Learned estimates of DFT results for possibly hypothetical materials (not simulated directly)

[ML-r2SCAN+U] Fe7Ti3O15 (P-1) (remark: without LO-TO splitting): highest zone-center phonon = 723 cm⁻¹
[ML-r2SCAN meta-GGA] Y2CuSi4O12 (R-3c) (remark: without LO-TO splitting): highest zone-center phonon = 1116 cm⁻¹
[ML-r2SCAN+rVV10] BaHAsO4·2H2O (Cc, #9) (remark: without LO-TO splitting): highest zone-center phonon = 3564 cm⁻¹
[ML-r2SCAN meta-GGA] BaSrAlSbO6 (F-43m, #216) (remark: without LO-TO splitting): highest zone-center phonon = 776 cm⁻¹
[ML-r2SCAN+rVV10] BiCrBPTe6 (R-3, #148) (remark: without LO-TO splitting): highest zone-center phonon = 708 cm⁻¹
[ML-r2SCAN meta-GGA] CsU4Tl3O12F4 (P-421m, #113) (remark: without LO-TO splitting): highest zone-center phonon = 846 cm⁻¹
[ML-r2SCAN meta-GGA] CaIn4S7 (Pmn21, #31) (remark: without LO-TO splitting): highest zone-center phonon = 372 cm⁻¹
[ML-r2SCAN+rVV10] La2Ti3Bi2F24 (I4/mmm, #139) (remark: without LO-TO splitting): highest zone-center phonon = 684 cm⁻¹
[ML-r2SCAN meta-GGA] ScPt2Sn (P63/mmc) (remark: without LO-TO splitting): highest zone-center phonon = 225 cm⁻¹
[ML-r2SCAN meta-GGA] YBiO4 (P2/c, #13) (remark: without LO-TO splitting): highest zone-center phonon = 648 cm⁻¹
[ML-r2SCAN meta-GGA] Pr2CuFeO6 (P21/c, #14) (remark: without LO-TO splitting): highest zone-center phonon = 580 cm⁻¹
[ML-r2SCAN meta-GGA] Be2CoNi7Ir (I4/mmm, #139) (remark: without LO-TO splitting): highest zone-center phonon = 492 cm⁻¹
[ML-r2SCAN meta-GGA] La2OSCl2 (R-3m) (remark: without LO-TO splitting): highest zone-center phonon = 446 cm⁻¹
[ML-r2SCANh] Ba2Sr3Ca5S10 (P-3, #147) (remark: without LO-TO splitting): highest zone-center phonon = 308 cm⁻¹
[ML-r2SCAN meta-GGA] BiAl3O6 (Pc) (remark: without LO-TO splitting): highest zone-center phonon = 845 cm⁻¹
[ML-r2SCAN meta-GGA] ZnAl2SiN4 (Pc, #7) (remark: without LO-TO splitting): highest zone-center phonon = 867 cm⁻¹
[ML-r2SCAN+U] Ca2MoBr8 (C2/m, #12) (remark: without LO-TO splitting): highest zone-center phonon = 259 cm⁻¹
[ML-r2SCAN meta-GGA] Sc2CuO4 (I4/mmm, #139) (remark: without LO-TO splitting): highest zone-center phonon = 644 cm⁻¹
[ML-r2SCAN meta-GGA] Ge10As12P7 (Fm-3m, #225) (remark: without LO-TO splitting): highest zone-center phonon = 389 cm⁻¹
[ML-r2SCAN meta-GGA] LaAg2ScS4 (I222, #23) (remark: without LO-TO splitting): highest zone-center phonon = 343 cm⁻¹
[ML-r2SCAN meta-GGA] Na7Mg2Bi3Se10 (Fd-3m, #227) (remark: without LO-TO splitting): highest zone-center phonon = 242 cm⁻¹
[ML-r2SCAN meta-GGA] Zn2SnSiP4 (I-4, #82) (remark: without LO-TO splitting): highest zone-center phonon = 464 cm⁻¹
[ML-r2SCAN meta-GGA] double perovskite calcium magnesium tungstate (remark: without LO-TO splitting): highest zone-center phonon = 832 cm⁻¹
[ML-r2SCAN meta-GGA] TiVN2 (P4/mmm, #123) (remark: without LO-TO splitting): highest zone-center phonon = 587 cm⁻¹